ML-r²SCAN+U predicts that BaCdSiO₄ (space group Pnma) (remark: without LO-TO splitting) has a highest-frequency Γ mode without LO–TO splitting of 969 cm-1. ML-r2SCAN predicts that Mo and Mn on each other's sites in Mn9Mo4O3 (space group P63/mmc) (charge: 0) has a defect formation energy E_form of a closely spaced antisite pair of 0.57 eV. ML-r²SCAN+rVV10 predicts that the ZnF₂(110)/Sc(0001) interface (remark: this method failed a lab check) has an interface separation energy of 2.99 J m-2. ML-r²SCAN and r²SCAN+rVV10 gives C₇H₆N₄O₄ (space group P1̄) a high-frequency dielectric constant of 3.21. ML-r²SCAN and HSE06 predicts that K₈Ni₂As₃P₃C₃O₂₅ (space group P2₁/m) has a static εr of 6.23. ML-HSE06 gives ordered MgSe₀.₇₅S₀.₂₅ (space group Pmn2₁) a high-frequency dielectric constant of 4.10. ML-r2SCAN gives Zn3O2Cl2 (space group P21/c) a static εr of 9.6. ML-r2SCAN gives Ba₄Mn₄Pt₂Pb₃O₂₁ (space group Imm2) a K0 of 119 GPa. ML-r2SCAN gives an amorphous SiO₂–HfO₂ dielectric stack incorporating a layer of Pr–Ti–O with cation fractions of 75% Pr and 25% Ti (remark: a learned potential made the glass; this method failed a lab check; the HfO2 is largely crystalline) a Vth shift of -0.460 V. ML-r²SCAN+rVV10 with HSE06 band edges predicts that monoclinic Ga₄GeO₈(001) contacted by hexagonal Ho(0001), lattice match 2 (remark: this method failed a lab check; 4f levels left out) has an electron barrier height of 0.23 eV. ML-r²SCAN+rVV10 predicts that Ba₂IClF₂ (space group P4mm) has a mh* of 2.06 m0. ML-r2SCAN gives Zr2Sc10Fe3Co (space group Cmcm) an estimated band gap of 0.00 eV.